Approximate values from a learned model for materials that may not exist

| Crystal | Method | Remark | Hole barrier from the first layer into the second [eV] |
|---|---|---|---|
| interface of Al0.625Ga0.375N with In0.1875Al0.8125N, pseudomorphic on AlN(0001) | ML-HSE06 with spin–orbit coupling | this method failed a lab check | -0.27 |
| interface of Ge with Al0.3125Ga0.6875P, pseudomorphic on Si0.375Ge0.625(001) | ML-HSE06 with spin–orbit coupling | this method failed a lab check | 1.16 |
| interface of GaSb with In0.5625Al0.4375As0.75Sb0.25, pseudomorphic on ZnTe(001) | ML-HSE06 with spin–orbit coupling | this method failed a lab check | 0.59 |
| interface of In0.875Ga0.125As with In0.5Al0.5Sb, pseudomorphic on InP0.5625Sb0.4375(001) | ML-HSE06 with spin–orbit coupling | this method failed a lab check | -0.39 |
| interface of Al0.125Ga0.875As0.5Sb0.5 with InP, pseudomorphic on GaSb(110) | ML-HSE06 with spin–orbit coupling | this method failed a lab check | 0.66 |
| interface of In0.25Al0.125Ga0.625As with Al0.3125Ga0.6875As0.625P0.25Sb0.125, pseudomorphic on GaP(001) | ML-HSE06 with spin–orbit coupling | this method failed a lab check | 0.07 |
| interface of Si0.28125Ge0.71875 with Si0.15625Ge0.84375, pseudomorphic on Si(001) | ML-HSE06 with spin–orbit coupling | this method failed a lab check | -0.13 |
| interface of In0.0625Al0.9375N with Al0.375Ga0.625N, pseudomorphic on AlN(0001) | ML-HSE06 with spin–orbit coupling | this method failed a lab check | -0.39 |
| interface of AlAs0.0625P0.9375 with GaP0.8125Sb0.1875, pseudomorphic on ZnS0.4375Se0.5625(001) | ML-HSE06 with spin–orbit coupling | this method failed a lab check | -1.00 |
| In0.25Ga0.75As0.6875Sb0.3125/CdS on GaSb(110) | ML-HSE06 with spin–orbit coupling | this method failed a lab check | 1.62 |
| interface of In0.25Ga0.75As0.25Sb0.75 with In0.0625Al0.9375Sb, pseudomorphic on InAs0.25P0.75(001) | ML-HSE06 with spin–orbit coupling | this method failed a lab check | 0.27 |
| interface of AlAs0.0625Sb0.9375 with In0.0625Al0.6875Ga0.25Sb, pseudomorphic on GaSb(001) | ML-HSE06 with spin–orbit coupling | this method failed a lab check | -0.21 |
| interface of In0.25Ga0.75P with ZnS0.125Se0.875, pseudomorphic on GaAs(110) | ML-HSE06 with spin–orbit coupling | this method failed a lab check | 0.57 |
| interface of Zn0.1875Cd0.8125Se with In0.875Al0.125As, pseudomorphic on AlSb(001) | ML-HSE06 with spin–orbit coupling | this method failed a lab check | -0.73 |
| interface of AlAs0.1875P0.3125Sb0.5 with In0.6875Ga0.3125As0.9375Sb0.0625, pseudomorphic on GaSb(001) | ML-HSE06 with spin–orbit coupling | this method failed a lab check | -0.13 |
| interface of Al0.875Ga0.125P0.6875Sb0.3125 with AlP, pseudomorphic on AlAs0.4375P0.5625(001) | ML-HSE06 with spin–orbit coupling | this method failed a lab check | 1.04 |
| Al0.75Ga0.25As/In0.375Al0.625As0.9375P0.0625 on InP(110) | ML-HSE06 with spin–orbit coupling | this method failed a lab check | 0.04 |
| interface of Al0.875Ga0.125P with AlAs, pseudomorphic on GaP0.75Sb0.25(001) | ML-HSE06 with spin–orbit coupling | this method failed a lab check | -0.37 |
| interface of Si0.9375Ge0.0625 with Si, pseudomorphic on Si0.875Sn0.125(001) | ML-HSE06 with spin–orbit coupling | this method failed a lab check | 0.03 |
| interface of In0.1875Al0.8125As0.3125Sb0.6875 with In0.625Ga0.375As, pseudomorphic on In0.5625Al0.4375As0.3125P0.6875(001) | ML-HSE06 with spin–orbit coupling | this method failed a lab check | 0.35 |
| interface of GaAs0.9375P0.0625 with Al0.6875Ga0.3125As0.5625P0.4375, pseudomorphic on GaAs(001) | ML-HSE06 with spin–orbit coupling | this method failed a lab check | 0.52 |
| Si0.375Ge0.625/Ge on Si0.75Ge0.25(001) | ML-HSE06 with spin–orbit coupling | this method failed a lab check | -0.40 |
| interface of GaAs0.0625Sb0.9375 with AlSb, pseudomorphic on In0.875Al0.125As(001) | ML-HSE06 with spin–orbit coupling | this method failed a lab check | 0.40 |
| In0.75Al0.1875Ga0.0625P/GaAs0.875Sb0.125 on InP(001) | ML-HSE06 with spin–orbit coupling | this method failed a lab check | -0.71 |
| Ge/AlAs0.5625P0.4375 on InP(001) | ML-HSE06 with spin–orbit coupling | this method failed a lab check | 1.20 |
| interface of Cd0.3125Mg0.6875S with InP, pseudomorphic on In0.125Ga0.875As(001) | ML-HSE06 with spin–orbit coupling | this method failed a lab check | -1.70 |
| interface of Zn0.25Cd0.75S0.5Te0.5 with Al0.875Ga0.125As0.0625Sb0.9375, pseudomorphic on InP(110) | ML-HSE06 with spin–orbit coupling | this method failed a lab check | -0.99 |
| AlAs0.5625Sb0.4375/In0.4375Ga0.5625As0.3125Sb0.6875 on AlAs0.125Sb0.875(001) | ML-HSE06 with spin–orbit coupling | this method failed a lab check | -0.53 |
| interface of In0.5Ga0.5Sb with GaAs0.5625Sb0.4375, pseudomorphic on GaSb(001) | ML-HSE06 with spin–orbit coupling | this method failed a lab check | 0.26 |
| interface of Al0.75Ga0.25As0.875Sb0.125 with Ge, pseudomorphic on Zn0.875Cd0.125Se(001) | ML-HSE06 with spin–orbit coupling | this method failed a lab check | -0.86 |
| interface of In0.5Ga0.5As with Hg0.1875Cd0.6875Mg0.125S0.875Se0.125, pseudomorphic on InP(001) | ML-HSE06 with spin–orbit coupling | this method failed a lab check | 1.17 |
| interface of Al0.25Ga0.75As0.0625Sb0.9375 with Al0.5625Ga0.4375Sb, pseudomorphic on In0.625Ga0.375Sb(001) | ML-HSE06 with spin–orbit coupling | this method failed a lab check | 0.16 |